These calculated values have been blurred a little, so none is exact

We ran approximate HSE06 on the first-neighbour pair formed by an extra H atom between lattice sites and a single Ge atom replacing C in diamond (remark: Ge_C–H_i(0) is lower with its parts further apart) and found that its position of the 0/-1 level above the VBM is 4.2 eV.